Estimates, from a fitted model

# ML-estimated C11 [GPa]; ML-estimated volume per atom [Å³]; ML-estimated Debye temperature θ_D [K]; ML-estimated melting point [kelvin]
Nb₀.₈Te₀.₂, 235, 18.6, 310, 2038
EuSi₃, 139, 18.7, 380, 1359
TbCu3Mo3F21, 39.2, 14.6, 250, 760
Mg₀.₉₉Fe₀.₀₁O₂H₂, 160, 8.2, 580, 1011
La0.62Ho0.38, 52, 35, 150, 1283
Ti₃Ni₄Sb₄, 195, 18.1, 380, 1430
CaZn(CO3)2, 207, 10.6, 510, 1248
Nb₃S₄, 139, 19.0, 350, 1737
CeNi₄Bi₁₂, 97, 26, 160, 830
Sb₇W₃, 188, 22, 270, 1544
KP(RbO2)2, 67, 17.7, 270, 1239
Cd₀.₃₄O₀.₆₆, 186, 12.5, 370, 1273
Mn₀.₅₅₂Ga₂.₂₀₈Fe₀.₂₁Pt₁.₀₃, 189, 15.3, 280, 1183
YCo₂B₂C, 307, 10.9, 530, 1937
F₂, 6.3, 15.2, 160, 78.0
ZnP (No. 194), 143, 17.4, 380, 1166
Al₀.₉Co₂.₁O₄, 298, 9.5, 600, 2114
Al₂.₅Pt₁.₅, 249, 16.0, 370, 1768
Y₂Se₃ (yttrium(III) selenide), 87, 28, 250, 1883
CrPdNi, 246, 12.9, 390, 1554
TbCoAl (No. 189), 135, 18.3, 320, 1392
V0.23Cr2.77, 366, 12.0, 600, 1951
Mg₂GaGePO₈, 175, 11.3, 560, 1653
Bi₂Pb₂O₇, 209, 14.5, 300, 1281
Sm₂Ti₂S₇, 125, 20, 330, 1529
Sm₀.₀₈Nd₁.₉₂O₃, 211, 16.2, 360, 2386
Co0.8Zn0.2, 242, 11.7, 400, 1414
Sm5Zr2Br3O10, 188, 16.8, 330, 2164
Rb₃Ni₃SbF₁₄, 84, 15.1, 310, 1118
V2Ru7, 413, 13.6, 460, 2003
Rh₀.₁₅Pt₀.₈₅Sb₂, 219, 22, 270, 1362
Pd0.2Pt0.8, 332, 14.9, 240, 1881